- BaAg2O2 (space group I41/amd), F on O's site: ML-HSE06 (remark: further charges may be stable) transition level above valence band (+1/0) 2.16 eV
- tetragonal ordered Mg₀.₅Hg₀.₅SiP₂ (space group I4̄, No. 82), Co_Mg defect: ML-r2SCAN with HSE06 band edges (remark: further charges may be stable) transition level above valence band (+1/0) 0.24 eV
- orthorhombic ordered Zn₀.₅Cd₀.₅S (space group Pna2₁, No. 33), Hᵢ defect: ML-HSE06 (remark: further charges may be stable) transition level above valence band (+1/0) 2.29 eV
- monoclinic CdBiO₂I (space group P2₁/m, No. 11), I_Cd defect: ML-DD-RSH-CAM (remark: further charges may be stable) transition level above valence band (+1/0) 1.84 eV
- orthorhombic ScZnKS₃ (space group Cmcm, No. 63), S_Sc defect: ML-HSE06 (remark: further charges may be stable) transition level above valence band (+1/0) 0.96 eV
- monoclinic Bi₂BaO₄ (space group C2/m, No. 12), F_O defect: ML-r2SCAN+rVV10 with HSE06 band edges (remark: further charges may be stable) transition level above valence band (+1/0) 3.38 eV
- YAlN2 (space group Pna21), interstitial H: ML-r2SCAN with HSE06 band edges (remark: further charges may be stable) transition level above valence band (+1/0) 2.61 eV
- trigonal Sr₄Cs₂Te₅ (space group P3̄m1, No. 164), Te_Sr defect: ML-HSE06 (remark: further charges may be stable) transition level above valence band (+1/0) 0.48 eV
- hexagonal beryllium oxide (space group P6₃mc, No. 186), Scᵢ defect: ML-HSE06 (remark: further charges may be stable) transition level above valence band (+1/0) 6.67 eV
- La2Zr2O7 (space group C2/m), Al on Zr's site: ML-HSE06 (remark: further charges may be stable) transition level above valence band (+1/0) 0.98 eV
- cubic magnesium arsenide (space group Ia3̄, No. 206), Mg_As defect: ML-HSE06 (remark: further charges may be stable) transition level above valence band (+1/0) 1.56 eV
- monoclinic boron disulfide (space group P2₁/c, No. 14), Cl_S defect: ML-r2SCAN+rVV10 with HSE06 band edges (remark: further charges may be stable) transition level above valence band (+1/0) 0.91 eV